Machine-learning estimates, not calculations

surrogate r2SCAN meta-GGA run on zincblende boron nitride, diffusion of the Cl(N)-V(N) complex, charge state -1 finished: migration barrier = 7.58 eV
estimated HSE06 hybrid DFT run on sinoite (disilicon dinitride oxide), pair made of arsenic substituting for nitrogen and a vanadium interstitial finished: association energy (positive = bound) for As(N)[+1] + vanadiumᵢ[+2] → (As(N)–vanadiumᵢ)[+3] = 0.21 eV
ML-estimated HSE06 hybrid DFT run on α-quartz SiO2 [P3221], interstitial Na next to interstitial vanadium (V, which isn't a vacancy) finished: association energy (positive = bound) for Naᵢ[+1] + vanadiumᵢ[+1] → (Naᵢ–vanadiumᵢ)[+2] = -0.92 eV
ML-estimated HSE06 hybrid DFT run on HfO2 [Pca21], C on Hf's site next to Si on O's site finished: association energy (positive = bound) for C(Hf)[−2] + Si(O)[−2] → (C(Hf)–Si(O))[−4] = 1.97 eV
ML-predicted HSE06 hybrid DFT run on 2H-MoS2 [P63/mmc], B on Mo's site next to F on S's site finished: association energy (positive = bound) for B(Mo)[−1] + F(S)[0] → (B(Mo)–F(S))[−1] = 1.56 eV
ML-predicted r2SCAN meta-GGA run on TiO2 [P42/mnm], Fe migration by the interstitial mechanism, rutile, charge 0 finished: migration barrier = 0.58 eV
ML-estimated HSE06 hybrid DFT run on alpha-aluminum(III) oxide [R-3c, no. 167], boron–vacancy complex (B(Al)–V(Al)) (remark: shallow levels aren't counted) finished: E(+1/0) - E_VBM = 1.09 eV
ML-estimated r2SCAN meta-GGA run on zincblende zinc telluride, diffusion of the Sc(Zn)-V(Zn) complex, charge state -1 finished: migration barrier = 1.37 eV